Estimated by a model fitted to DFT

ML-r2SCAN+rVV10 run on beryllium(0001) [P6₃/mmc]/InGaO₃(0001) [P6₃/mmc] interface (remark: this method failed a lab check: work of separation) finished: work of separation = 2.49 J/m²
ML-r2SCAN+rVV10 run on YbIn(111) [Pm3̄m]/MgO₂H₂(0001) [P3̄m1] interface (remark: this method failed a lab check: work of separation) finished: work of separation = 0.97 J/m²
ML-r2SCAN+rVV10 run on ScPtSb(110) [F4̄3m]/lead selenide (100) [Fm3̄m] interface finished: work of separation = 1.15 J/m²
ML-r2SCAN+rVV10 run on CuBSe₂(101) [I4̄2d]/lanthanum aluminate (011̄2) [R3̄c] interface finished: work of separation = 1.34 J/m²
ML-r2SCAN+rVV10 run on FeCo(110) [Pm3̄m]/indium monotelluride (110) [Fm3̄m] interface finished: work of separation = 2.05 J/m²
ML-r2SCAN+rVV10 run on rhodium(111) [Fm3̄m]/FeCo(110) [Pm3̄m] interface finished: work of separation = 5.18 J/m²
ML-r2SCAN+rVV10 run on P21/m Nb2Se3(10-1) on Fd-3m Lu2Sn2O7(110) (remark: this method failed a lab check: work of separation) finished: work of separation = 1.04 J/m²
ML-r2SCAN+rVV10 run on P-6m2 LiPd(0001) on Pnma Ca3SiO(100) (remark: this method failed a lab check: work of separation) finished: work of separation = 1.7 J/m²